# Output of a DFT surrogate for real and hypothetical materials (not simulated directly)

Calculations on Li3B2Sb3 in P63mc with ML-r2SCAN, without spin-orbit coupling, over all directions yield an electron effective mass of 0.54 electron masses.
With ML-HSE06 with spin–orbit coupling, we obtain for Si0.9375Sn0.0625/In0.5Al0.5P on GaAs(001) (remark: this method failed a lab check) an electron barrier from the first layer into the second of 0.53 eV.
With ML-HSE06+D3, we obtain for NaAg2SbS4 in I-4 a predicted band gap of 1.74 eV.
With ML-DD-RSH-CAM, we obtain for the magnesium self-interstitial (Mg_{i}) in CdMg2Se3 in Fdd2 (remark: further charges may be stable) a transition level above valence band (+1/0) of 3.43 eV.
Calculations on the Cu–Hg antisite pair in CuHg2AlS4 in Pmn2_1 (charge: 0) with ML-r2SCAN yield an energy to exchange two nearby atoms of 0.19 eV.
Calculations on the In0.125Al0.4375Ga0.4375As/In0.0625Al0.9375As0.9375Sb0.0625 heterojunction grown on In0.1875Al0.8125P(110) with ML-HSE06 with spin–orbit coupling (remark: this method failed a lab check) yield a hole barrier from the first layer into the second of 0.18 eV.
With ML-r2SCAN, we obtain for Ta2Ti12Al3V in P-4 a shear modulus of 53 GPa.
With ML-r2SCAN+rVV10, we obtain for a cubic NaCl(110)/cubic AlAs(110) stack (remark: this method failed a lab check) a work of separation of 0.83 J/m².
With ML-HSE06, we obtain for RhBO3 in Cmcm a predicted band gap of 3.14 eV.
Calculations on amorphous Al47Ta34Hf19 oxide with ML-r2SCAN+rVV10 (remark: a learned potential made the glass) yield a formation energy of -3.24 eV/atom.
Calculations on BaThN2 in P6_3/mmc with ML-DD-RSH-CAM with spin-orbit coupling yield a predicted band gap of 1.37 eV.
Calculations on P63/mmc K3As(0001) on P-3m1 Mg3Nb6O11(0001) with ML-r2SCAN+rVV10 with HSE06 band edges yield a valence offset (film less substrate) of -0.30 eV.
Calculations on ordered Cu3Ta0.6Nb0.4S4 in P-42m with ML-r2SCAN yield a predicted band gap of 1.77 eV.
With ML-r2SCAN+U, we obtain for a (013) slab of SrLu2NiO5 in Immm an ionization energy of 4.76 eV.
With ML-r2SCAN+rVV10, we obtain for CaNaSeI in R-3m an electron effective mass of 0.55 electron masses.
With ML-r2SCAN+rVV10 with HSE06 band edges, we obtain for a bcc Na(110) contact to monoclinic AlGa3N4(010) [wurtzite (11-20)] (remark: this method failed a lab check) an electron barrier of 1.17 eV.
With ML-r2SCAN+rVV10, we obtain for a (10-11) slab of SrCd2Sb2 in P-3m1 (from the bulk band edges) an ionization energy of 3.92 eV.
Calculations on amorphous 58.2ZrO2-22.2MgO-13.8ZnO-5.8Al2O3 (mol%) with ML-r2SCAN with HSE06's shift (remark: a learned potential made the glass; this method failed a lab check) yield a predicted Tauc gap of 5.22 eV.
With ML-r2SCAN+rVV10, we obtain for a-Si24Ca56Se20 (remark: a learned potential made the glass) a density of 2.53 g/cm³.
With ML-r2SCAN+rVV10 with HSE06 band edges, we obtain for I4/mmm Gd2BiO2(001) on Pna21 CdP2(100) (remark: this method failed a lab check; 4f levels left out) an electron barrier of 0.83 eV.
With ML-r2SCAN, we obtain for a Cr/Si(001) Schottky junction, with interfacial Zn an interface energy of 1.11 J/m².
With ML-r2SCANh, we obtain for CsSc2TaO6 in R-3 a static dielectric constant of 12.3.
With ML-HSE06 with spin-orbit coupling, we obtain for BiSc5Te4 in P-3m1 a predicted band gap of 0.00 eV.
Calculations on a film of K(110) on cubic perovskite-structured KMgF3(110) with ML-r2SCAN+rVV10 (remark: this method failed a lab check) yield a work of separation of 0.34 J/m².